# Approximate values from a learned model

When SrCaNi2In4 (space group Amm2) is calculated with ML-r2SCAN, the net spin moment is 0.000 μB/atom.
When Ni8Rh2Mn (space group C2/m) is calculated with ML-r2SCAN, the net spin moment is 1.042 μB/atom.